Predictions of a model fitted to DFT for materials that may not exist.

GeAsSe [Pnna, no. 52], interstitial iron | an ML model of the study of a defect (r2SCAN+rVV10, against HSE06's band edges) (remark: further charges may be stable) | defect formation energy E_f (EF at midgap, most favorable chemical potentials) 1.9 eV
Cu2Pd3Ni [P4/mmm, no. 123] | ML-DFT-PBEsol | estimated bandgap energy 0.0 eV
Ta2La4S11 [C2/c, no. 15], single La ↔ Ta site swap, charge: 0 | ML-DFT-r2SCAN | ΔE for site exchange of a nearby atom pair 2.7 eV
AgSi2S2O6F6 (2L) | ML-r2SCAN+rVV10 (remark: this method failed a lab check) | work of separation W_sep 0.20 J/m²
B6As [R-3m, no. 166], substitutional silicon on the arsenic site, optimal growth conditions for forming the defect | ML-r2SCAN with HSE06 band edges (remark: further charges may be stable) | formation energy with the Fermi level at midgap 0.1 eV
Ca2SnSbW3O11 [P6/mmm, no. 191] | ML-DFT-r2SCAN | formation enthalpy -2.2 eV atom⁻¹
rhombohedral RbYS2(11-20) with a rhombohedral InSe(0001) overlayer | ML-r2SCAN+rVV10 with HSE06 band edges | VBO (InSe relative to RbYS2) -0.1 eV
AlNiF5 [P21/c, no. 14] | ML-r2SCANh | estimated bandgap energy 5.5 eV
Te0.4Si0.32P0.16Zr0.12 glass | ML-r2SCAN+rVV10 (remark: a learned potential made the glass) | Young's modulus (Y) 32 GPa
Nb3Mo2B12 [Amm2] | ML-DFT-r2SCAN | Drude plasma frequency 5.2 eV
interface between crystalline Ti3HfN4 and a-ZrO2, with 7 O/nm² at the interface | ML-DFT-r2SCAN (remark: a learned potential made the glass) | unrelaxed work of adhesion 4.9 J/m²
ZnMg3Se4 [I4mm], at 300 K | ML-DFT-r2SCAN | phonon thermal conductivity of the isotopically pure crystal 7 W/m·K